1. tetragonal BiAs7Se8S4 (space group P-4m2): ML-G0W0 with spin-orbit coupling estimated band gap 1.1 eV
2. monoclinic Na3Co(CN)6 (space group P21/c): ML-r2SCAN shear modulus 10 GPa
3. tetragonal Ti11Mo5N15 (space group I4mm): ML-r2SCAN formation energy -1.5 eV per atom
4. triclinic SnGePd3Ru3O12 (space group P1): ML-r2SCANh static dielectric constant 18
5. Ca3Ti5Cu3Ni4 (space group P4/mmm): ML-r2SCAN plasma frequency 2.6 eV
6. ZnS0.3125Se0.5Te0.1875/MgS0.875Te0.125 on In0.375Al0.625As(001): ML-HSE06+SOC (remark: this method failed a lab check) hole barrier from the first layer into the second 0.9 eV
7. tetragonal ErGe2IrRh (space group I-4), (301)-oriented surface: ML-r2SCAN work function 4.3 eV
8. amorphous Sb14Se58S28: ML-r2SCAN+rVV10 (remark: a learned potential made the glass) density 4.0 g/cm³
9. orthorhombic Sr2InGaNi12 (space group Pmmn): ML-r2SCAN plasma frequency 2.9 eV
10. orthorhombic MgSeO3 (space group Pnma), Si_O center: ML-HSE06 (remark: further charges may be stable) transition level above valence band (+1/0) 2.6 eV
11. orthorhombic BaYPdTe3 (space group Cmcm): ML-r2SCAN+rVV10 estimated band gap 0.0 eV
12. cubic La3Sc2Al3O12 (space group Ia-3d), (110)-oriented surface: ML-r2SCAN surface energy 1.8 J/m²
13. LaScO3/PbSnO3 interface grown on SrZrO3(001): an ML model of a dielectric-dependent hybrid+SOC (remark: this method failed a lab check) electron barrier from the first layer into the second -2.6 eV
14. β-Al0.5Sc1.5O3/β-AlGaO3 on β-Al0.5In0.25Ga1.25O3(001): an ML model of a dielectric-dependent hybrid+SOC (remark: this method failed a lab check) electron barrier from the first layer into the second -0.5 eV
15. LaTa3O9 (space group P21/m): ML-r2SCAN mean electron effective mass 1.0 electron masses
16. Nb0.9Y0.1S2.4/single-layer MoS2 interface: ML-r2SCAN with hybrid band edges (remark: a learned potential made the glass; this method failed a lab check) electron barrier 0.7 eV